Compound, Symmetry, Functional, Lightness in the CIE L*a*b* color space
Mn3O24P6Sb, Cmmm, ML-r2SCAN+U, 42